ML estimates for known or invented materials (not calculations)

We ran ML-r2SCAN+rVV10 shifted to the HSE06 gap on K3La2AcSe6 (space group C2/m) and found that its optical birefringence at 589 nm is 0.161.
We ran ML-r2SCAN shifted to the HSE06 gap on K3NaAg16F20 (space group I4/m) and found that its optical birefringence at 589 nm is 0.0200.
When tetragonal NdBiCu2O2Te2 (space group P4mm) is calculated with ML-r2SCAN shifted to the HSE06 gap, the optical birefringence at 589 nm is 0.239.
When orthorhombic SrMgF4 (space group Cmc21) is calculated with ML-r2SCAN shifted to the HSE06 gap, the optical birefringence at 589 nm is 0.0104.
When orthorhombic Na4Au2AsP (space group Amm2) is calculated with ML-r2SCAN shifted to the HSE06 gap + SOC, the optical birefringence at 589 nm is 1.44.
When monoclinic MgAu2SnS4 (space group P2) is calculated with an ML model of an independent-particle absorption spectrum (r2SCAN, shifted to HSE06's gap), the optical birefringence at 589 nm is 0.29.
When tetragonal K2NiTa2O7 (space group I4/mmm) is calculated with ML-r2SCAN shifted to the HSE06 gap, the optical birefringence at 589 nm is 0.042.
When NI3 (space group P63/m) is calculated with ML-r2SCAN+rVV10 shifted to the HSE06 gap, the optical birefringence at 589 nm is 1.54.
We ran ML-r2SCAN+rVV10 shifted to the HSE06 gap on hexagonal BaThCl6 (space group P-6) and found that its optical birefringence at 589 nm is 0.030.
We ran ML-r2SCAN shifted to the HSE06 gap + SOC on NbAlSe2S2 (space group P3m1) and found that its optical birefringence at 589 nm is 0.66.
When monoclinic Na2CaCdF6 (space group P21/c) is calculated with ML-r2SCAN shifted to the HSE06 gap, the optical birefringence at 589 nm is 0.0039.
When orthorhombic Cs3In5Cl12 (space group Cmcm) is calculated with ML-r2SCAN+rVV10 shifted to the HSE06 gap, the optical birefringence at 589 nm is 0.050.
We ran ML-r2SCAN+rVV10 shifted to the HSE06 gap on triclinic C10H9ClN4S (space group P-1) and found that its optical birefringence at 589 nm is 0.66.
We ran ML-r2SCAN shifted to the HSE06 gap on trigonal Sm2TeO6 (space group P321) and found that its optical birefringence at 589 nm is 0.0247.
When monoclinic ZnP4O11 (space group P21/c) is calculated with ML-r2SCAN+U shifted to the HSE06 gap, the optical birefringence at 589 nm is 0.0224.
We ran ML-r2SCAN+rVV10 shifted to the HSE06 gap on monoclinic Li3BiPu2Te6 (space group C2/m) and found that its optical birefringence at 589 nm is 0.42.